Neural-network predictions for real and hypothetical materials

[ML-r²SCAN+rVV10] HgBeSe2 (space group P-4m2): T_Debye = 234 K
[ML-r2SCAN meta-GGA] Y2CoGe2 (space group C2/m): T_Debye = 383 K
[ML-r2SCAN meta-GGA] CdO2 (space group I4/mmm): T_Debye = 343 K
[ML-r²SCAN+rVV10] TaNb₇V₁₆Te₄₈ (space group C2/m, No. 12): T_Debye = 186 K
[ML-r2SCAN meta-GGA] BaCaAu₂Ga₂ (space group P-3m1, No. 164): T_Debye = 172 K
[ML-r²SCAN+U] KCuO₂ (potassium cuprate(III)) (space group Immm, No. 71): T_Debye = 338 K
[ML-r2SCAN meta-GGA] La3NiIn3Pd2 (space group P-3): T_Debye = 206 K
[ML-r2SCAN meta-GGA] SrIrSn₂ (space group Cmcm, No. 63): T_Debye = 227 K
[ML-r2SCAN meta-GGA] ZrMoN (space group P4/nmm, No. 129): T_Debye = 584 K
[ML-r2SCAN meta-GGA] Hf₆Zn₄In₃Cu₂ (space group R3m, No. 160): T_Debye = 290 K
[ML-r²SCAN+rVV10] TlTeSe2 (space group P-1): T_Debye = 122 K
[ML-r2SCAN meta-GGA] Cr₁₀Rh₃Al₂ (space group I4/mmm, No. 139): T_Debye = 522 K
[ML-r2SCAN meta-GGA] Tm₃VN₄ (space group Cmmm, No. 65): T_Debye = 542 K
[ML-r2SCAN meta-GGA] Ta₃As₂₀B₆ (space group P4₃22, No. 95): T_Debye = 389 K
[ML-r2SCAN meta-GGA] YSi₂Ni₉As₂ (space group Pnma, No. 62): T_Debye = 430 K
[ML-r2SCAN meta-GGA] Y₂MgSc₆Zn₁₇Ag (space group Cmm2, No. 35): T_Debye = 360 K
[ML-r2SCAN meta-GGA] Zr₃PdRh₂ZnAl₂ (space group Amm2, No. 38): T_Debye = 330 K
[ML-r2SCAN meta-GGA] Sc₄MnGa₁₂ (space group Im-3m, No. 229): T_Debye = 364 K
[ML-r2SCAN meta-GGA] CuMgBi₂Ga₂O₈ (space group Pm, No. 6): T_Debye = 359 K
[ML-r²SCAN+rVV10] SnMn₆Te₁₀ (space group R-3m, No. 166): T_Debye = 181 K
[ML-r²SCAN+U] BaMn(SeO4)2 (space group R-3): T_Debye = 336 K
[ML-r2SCAN meta-GGA] Y₂Mo₂Ge₂Zn (space group C2/m, No. 12): T_Debye = 370 K
[ML-r2SCAN meta-GGA] Ti₃Ru₂Ga (space group P4/mmm, No. 123): T_Debye = 467 K
[ML-r2SCAN meta-GGA] Gd₃HfVIn₇Ni₄ (space group R3m, No. 160): T_Debye = 275 K
[ML-r2SCAN meta-GGA] LaYGa₂Ge₂ (space group P3m1, No. 156): T_Debye = 334 K
[ML-r2SCAN meta-GGA] CuHfO₃ (space group R3c, No. 161): T_Debye = 436 K
[ML-r2SCAN meta-GGA] Hf3Co8In (space group P3m1): T_Debye = 275 K
[ML-r2SCAN meta-GGA] ScNbF₆ (space group C2/m, No. 12): T_Debye = 319 K
[ML-r2SCAN meta-GGA] Ge₄PtIn₅ (space group P4/mmm, No. 123): T_Debye = 191 K
[ML-r2SCAN meta-GGA] VCuSn₂ (space group P4/nmm, No. 129): T_Debye = 271 K
[ML-r2SCAN meta-GGA] NaCuUSe3 (space group Cmcm): T_Debye = 191 K
[ML-r²SCAN+rVV10] Y₆MgTe₈ (space group Fm-3m, No. 225): T_Debye = 254 K